Machine-learning estimates.

compound, space group, system, theory, remark, result
glassy Ge12As19Se50S19 (at.%), -, -, ML-r²SCAN+D3, a learned potential made the glass, formation energy -0.09 eV/atom
Mg5CdSe6(40-3) surface, C2/m, from the bulk band edges, ML-r2SCAN, -, E_vac − E_VBM 5.26 eV
BL Sb2S3, -, -, ML-r²SCAN+rVV10, this method failed a lab check, interfacial work of separation 0.291 J/m2
CuZn (110) on an Al-terminated titanium aluminum carbide 312 (0001) substrate, -, -, ML-r²SCAN+rVV10, this method failed a lab check, ideal work of separation (W_sep) 2.76 J/m2
Nb, Im-3m, isolated F solute atom, ML-r2SCAN, -, heat of solution with respect to the pure elemental solute -1.76 eV
MgAl2SiAs4, Pmn21, "Si and Al on each other's sites, charge: 0", ML-r2SCAN, -, close anti-site pair energy 0.82 eV
CaMnHoO6, P312, -, ML-r²SCAN+U, without LO-TO splitting, ω_max(Γ) 667 cm-1
Ba2Cu2TeSeO, C2/m, -, ML-r²SCAN+rVV10, -, hole effective mass 0.62 mₑ
4H-SiC/amorphous Ta0.9Nb0.1O2.14N0.24 interface, -, -, ML-r²SCAN with hybrid band edges, a learned potential made the glass; this method failed a lab check, conduction-edge offset (barrier for electrons) 0.03 eV
In0.9375Ga0.0625As0.75P0.25/In0.3125Al0.6875As0.625P0.375 interface on GaAs(001), -, -, ML-HSE06 + SOC, this method failed a lab check, conduction band step from In0.9375Ga0.0625As0.75P0.25 to In0.3125Al0.6875As0.625P0.375 0.70 eV
Y3PtGa3Sn2, P-62m, -, ML-r2SCAN, -, predicted electronic band gap 0.00 eV
AgCrTe4, P2/m, -, ML-r2SCAN, -, predicted electronic band gap 0.00 eV
I4/mcm W2B(101) on P-43m Cu3VS4(110), -, -, ML-r²SCAN+rVV10 with HSE06 band edges, this method failed a lab check, Schottky barrier height for electrons 0.74 eV
Mn4Al2Ag4Ge3S13, Cc, -, ML-r2SCAN, -, static εr 10.3
RhCuAgZn, F-43m, -, ML-r2SCAN, -, Drude plasma frequency 5.67 eV
ordered Ga0.5Al0.5As, I-42d, As-on-Ga antisite defect (As_Ga), ML-HSE06, further charges may be stable, (+1/0) thermodynamic transition level above the valence band edge 0.94 eV